Estimates for ideal, clean interfaces

formula & functional & W_sep [J/m^2] \\
\hline
F-43m ZnTe(100) on Fm-3m RbF(100) & ML-predicted r2SCAN+rVV10 & 0.37 \\
Cc Ga2Se3(010) on I-42d CuAlSe2(110) & ML-predicted r2SCAN+rVV10 & 1.18 \\
Hf5Ge3 (10-10)/ScB2 (0001) stack & ML-predicted r2SCAN+rVV10 & 5.59 \\
RhSi (100)/Mo2N (001) stack & ML-predicted r2SCAN+rVV10 & 2.89 \\